Machine-learning estimates for real and hypothetical materials (not simulated directly):

Formula & Symmetry & Method & Valence-band spin-splitting energy [meV] \\
\hline
BaReS3 & P2_1/c & ML-r²SCAN+SOC & 0.00 \\
CsGdMgSb2O8 & P2_1/c & ML-r²SCAN+SOC & 0.00 \\
PrIn2Cl5 & Pnma & ML-r²SCAN+SOC & 0.00 \\
Ca4Ta2O9 & P6_3/m & ML-r²SCAN+SOC & 0.00 \\